Formula & Symmetry & Case & Functional & Remark & Valence band maximum below the vacuum level [eV] \\
\hline
NaEuP2O7 & P21/c & (311) surface & ML-r2SCAN meta-GGA & - & 6.78 \\
AlMoO₆H₃ (101̄0) & P6₃ & - & ML-r2SCAN+rVV10 & - & 8.08 \\
LuCa₂PN₄ (100) & P2₁/m & - & ML-r2SCAN meta-GGA & - & 2.55 \\
W₂Si₃As₃S₄ (010) & Cc & - & ML-r2SCAN meta-GGA & - & 5.12 \\
Sr₃SiO₅ (101̄0) & P6₃mc & - & ML-r2SCAN meta-GGA & - & 3.67 \\
MgCs₂SiTe₄ (110) & I4̄2m & - & ML-r2SCAN+rVV10 & - & 3.17 \\
wadeite-type TiRb₂Si₃O₉ (101̄0) & - & - & ML-r2SCAN meta-GGA & - & 6.14 \\
Ti₂Sc₂O₇ (110) & C2/m & - & ML-r2SCAN meta-GGA & - & 7.38 \\
Al₆ZnGeP₈ (101̄) & Cm & - & ML-r2SCAN meta-GGA & - & 5.75 \\
C₁₃H₁₀O₄ (001) & P1̄ & - & ML-r2SCAN+rVV10 & - & 5.36 \\
HfSc₄Pb₂O₁₂ (011) & P1 & - & ML-r2SCAN meta-GGA & - & 6.60 \\
MoCd₂Np₂O₁₀ (110) & Fd3̄m & - & ML-r2SCAN meta-GGA & - & 5.56 \\
ZnCuTcSiS₄ (010) & Pc & - & ML-r2SCAN meta-GGA & - & 5.17 \\
SiSeS (110) & C222₁ & - & ML-r2SCAN+rVV10 & - & 6.18 \\
LuAsO₃ (110) & P2₁2₁2 & - & ML-r2SCAN meta-GGA & - & 5.90 \\
Dy₂Ge₂O₇ (100) & P4₁2₁2 & - & ML-r2SCAN+rVV10 & 4f levels left out & 7.16 \\
ordered Sc₀.₁₂₅Al₀.₈₇₅N (112̄0) & P3m1 & - & ML-r2SCAN meta-GGA & - & 5.37 \\
Er₂TeS₂ (011̄2) & P3̄m1 & - & ML-r2SCAN meta-GGA & 4f levels left out & 5.47 \\
C₆H₁₅ClN₂O (103̄) & P2₁ & - & ML-r2SCAN meta-GGA & - & 6.08 \\
GaB₇Sb₈H₄₈ (013) & Pnnm & - & ML-r2SCAN+rVV10 & - & 6.77 \\
Hf₂LaLiN₄ (111) & Pmm2 & - & ML-r2SCAN meta-GGA & - & 3.47 \\
FeBiO₃ (101) & Pnma & - & ML-r2SCAN+rVV10 & - & 5.03 \\
Be₂SbH (001) & P4/nmm & - & ML-r2SCAN meta-GGA & - & 4.42 \\
Ca₂Rb₃F₇ (001) & I4/mmm & - & ML-r2SCAN meta-GGA & - & 6.78 \\
ThHf2N4 & Cmcm & (130) surface & ML-r2SCAN meta-GGA & - & 3.34 \\
C₄H₂O₄Pb (101̄) & P2₁/c & - & ML-r2SCAN meta-GGA & - & 6.06 \\
WMgO₄ (201) & Cmm2 & - & ML-r2SCAN meta-GGA & - & 7.65 \\
MoVO₅H (111) & P2₁/c & - & ML-r2SCAN+U+rVV10 & - & 6.87 \\
Ba₂PF (101̄7) & R3̄m & - & ML-r2SCAN meta-GGA & - & 2.53 \\
SnCdTl₂Te₄ (110) & I4̄2m & - & ML-r2SCAN+rVV10 & - & 4.57 \\
Nb₂Pt₂O₇ (100) & C2/c & - & ML-r2SCAN+rVV10 & - & 5.66 \\
Bi₄Sr₈O₁₇ (010) & Cm & - & ML-r2SCAN meta-GGA & - & 4.08 \\